Estimated by a model fitted to DFT

crystal & space group & system & method & migration barrier [eV] \\
\hline
zinc blende GaP & #216 & interstitial silicon (Si$_\text{i}$) diffusion, neutral & ML-DFT-HSE06 & 0.87 \\